# Properties predicted by machine learning for known or invented materials

Crystal  Space group  Method  Remark  Result
amorphous Nb₂O₅-TeO₂ (molar ratio 43.9:56.1)  -  ML-r2SCAN+rVV10  a learned potential made the glass  elastic modulus 60 GPa
CsIrS2  R-3m  ML-r2SCAN and r2SCAN+rVV10  -  electronic dielectric constant 8.2
Au(111) (Fm3̄m)/NaCl(100) (Fm3̄m) stack  -  ML-r2SCAN+rVV10 with HSE06 band edges  this method failed a lab check  n-type barrier height 3.57 eV
PtCoO₂(0001) (R3̄m)/NiSi(001) (Pnma) interface  -  ML-r2SCAN+rVV10  this method failed a lab check  ideal work of separation 5.85 J/m2
amorphous K₂O-SiO₂-GeO₂ (molar ratio 29.9:53.2:16.9)  -  ML-r2SCAN with HSE06's shift  a learned potential made the glass; this method failed a lab check  estimated E_Tauc 5.16 eV
Au(001) on WO3(−101) (monoclinic tungsten trioxide structure)  -  ML-r2SCAN+rVV10  this method failed a lab check  ideal work of separation 0.44 J/m2
K₃Ho₄Sc₂SbTe₈Se₄  P1̄  ML-r2SCAN+rVV10  without LO-TO splitting  highest phonon wavenumber at q = 0 (without LO–TO splitting) 220 cm-1
Si₂CN₄(100) (Aea2)/Bi₂SiO₅(100) (Cmc2₁) stack  -  ML-r2SCAN+rVV10 with HSE06 band edges  -  barrier height for holes going from Si₂CN₄ to Bi₂SiO₅ 0.69 eV
MgTaFe3Mo3O10  P21  ML-DFT-HSE06  -  electronic dielectric constant 5.42
WIr3 on CdS(0001)  -  ML-r2SCAN with HSE06 band edges  this method failed a lab check  n-type barrier height 0.08 eV
Fm-3m CoSi2(111) on Fm-3m BaS(100)  -  ML-r2SCAN+rVV10 with HSE06 band edges  this method failed a lab check  n-type barrier height 1.02 eV
CdZnTe₂(001) contacted by ScIn₃  -  ML-r2SCAN with HSE06 band edges  this method failed a lab check  n-type barrier height 0.32 eV